Machine-learning estimates for real and hypothetical materials (not calculations)

We ran ML-r2SCAN+rVV10 on Pt8Te [No. 139] and found that its bulk modulus is 246 GPa. When GdBiSe3 [No. 84] is calculated with ML-r2SCAN meta-GGA, the bulk modulus is 44 GPa. We ran ML-r2SCAN+U+rVV10 on Mn6W2O9 [No. 162] and found that its bulk modulus is 155 GPa. When Li3Sc3Sb2P2 [No. 161] is calculated with ML-r2SCAN+rVV10, the bulk modulus is 65 GPa. We ran ML-r2SCAN meta-GGA on Sr2Hf5Mg12Zr5 [C2221] and found that its bulk modulus is 55 GPa. When Sn3Ge5O12 [R-3] is calculated with ML-r2SCAN meta-GGA, the bulk modulus is 37 GPa. When CeOSe [P213] is calculated with ML-r2SCAN+rVV10, the bulk modulus is 100 GPa. When Sc4RhPd2Zn [R-3m] is calculated with ML-r2SCAN meta-GGA, the bulk modulus is 116 GPa. When Y2Mg9Sc4Tl9 [No. 12] is calculated with ML-r2SCAN meta-GGA, the bulk modulus is 54 GPa. When SrLu2HfS6 [C2/m] is calculated with ML-r2SCAN+rVV10, the bulk modulus is 46 GPa. When MgNi2Pb [No. 139] is calculated with ML-r2SCAN meta-GGA, the bulk modulus is 100 GPa. We ran ML-r2SCAN meta-GGA on TlSbP2Se6 [No. 4] and found that its bulk modulus is 16 GPa. When RbGaSe2 [I4/mcm] is calculated with ML-r2SCAN+rVV10, the bulk modulus is 27 GPa. When Ca2RhAl3 [No. 166] is calculated with ML-r2SCAN meta-GGA, the bulk modulus is 78 GPa. When C3H5CdNSe2S [No. 19] is calculated with ML-r2SCAN+rVV10, the bulk modulus is 18 GPa. When Zr16Nb3P19 [No. 148] is calculated with ML-r2SCAN meta-GGA, the bulk modulus is 141 GPa.